# A fitted model's guesses for possibly hypothetical materials (not calculations)

[ML-r²SCAN] Ca4SbAsO (I4mm): average electron effective mass = 0.31 m₀
[ML-r²SCAN+rVV10] orthorhombic PbTcCl6 (Cmc2_1): average electron effective mass = 9.7 m₀
[ML-r²SCAN, without spin-orbit coupling] rhombohedral Ac2GeI2 (R-3m): average electron effective mass = 0.43 m₀
[ML-r²SCAN+U] monoclinic Zn2V2O7 (C2/m): average electron effective mass = 2.10 m₀
[ML-r²SCAN] LuLaIn2O6 (R3): average electron effective mass = 0.38 m₀
[ML-r²SCAN] monoclinic CeHOTe (P2_1/m): average electron effective mass = 8.3 m₀
[ML-r²SCAN] monoclinic Ga3AlN4 (Pm): average electron effective mass = 0.221 m₀
[ML-r²SCAN+rVV10] triclinic C13H15ClMoO3 (P-1): average electron effective mass = 15.1 m₀
[ML-r²SCAN+rVV10] monoclinic MgTeAs2OsSe (P2_1): average electron effective mass = 0.56 m₀
[ML-r²SCAN+U+rVV10] orthorhombic (NH4)2V(NH3)Cl5 (Pnma): average electron effective mass = 9.3 m₀
[ML-r²SCAN] tetragonal LuBiTeO6 (I-42m): average electron effective mass = 0.64 m₀
[ML-r²SCAN] Cu4MoO5 (P4212): average electron effective mass = 2.23 m₀
[ML-r²SCAN] KMg3AlHf3O10(OH)2 (P1): average electron effective mass = 0.65 m₀
[ML-r²SCAN] monoclinic Bi2AlCrSe6 (C2/c): average electron effective mass = 1.24 m₀
[ML-r²SCAN] triclinic Ti3CoRh4F24 (P-1): average electron effective mass = 8.1 m₀
[ML-r²SCAN+rVV10] cubic Ca2AgSb (Fm-3m): average electron effective mass = 0.160 m₀
[ML-r²SCAN+rVV10] monoclinic P14H14Cl2As4Pb (P2/c): average electron effective mass = 1.11 m₀
[ML-r²SCAN+rVV10] CsRbSnSe3 (C2/m): average electron effective mass = 0.73 m₀
[ML-r²SCAN+rVV10] Na2SrPbBr6 (P4/mmm): average electron effective mass = 0.43 m₀
[ML-r²SCAN+U+rVV10] tetragonal CsYVBr6 (I-4): average electron effective mass = 8.4 m₀
[ML-r²SCAN+rVV10] trigonal Tl2SnP2S6 (P-3): average electron effective mass = 0.43 m₀
[ML-r²SCAN] orthorhombic MgAl2Si2O8 (Imm2): average electron effective mass = 0.49 m₀
[ML-r²SCAN] KGa(NO4)F (Pna21): average electron effective mass = 3.2 m₀
[ML-r²SCAN] rhombohedral Cu3NbSeS3 (R3m): average electron effective mass = 1.25 m₀
[ML-HSE06 with spin-orbit coupling where it matters, over all directions] rhombohedral YbY2HfSe6 (R3): average electron effective mass = 1.14 m₀
[ML-r²SCAN+rVV10] orthorhombic C6H4KN3O3S (P2_12_12_1): average electron effective mass = 9.7 m₀
[ML-r²SCAN+rVV10] monoclinic KLi2(OH)3 (P2_1/m): average electron effective mass = 0.55 m₀
[ML-r²SCAN] AlF3 (R-3c): average electron effective mass = 0.59 m₀
[ML-r²SCAN+rVV10] Cs3SrCd2Cl9 (P-3m1): average electron effective mass = 0.40 m₀
[ML-r²SCAN] trigonal Po7GePb4O24 (P-31m): average electron effective mass = 0.50 m₀
[ML-r²SCAN] Th5C6N12F8 (Pn-3m): average electron effective mass = 4.9 m₀
[ML-r²SCAN] rhombohedral KTlAg2F6 (R3): average electron effective mass = 0.59 m₀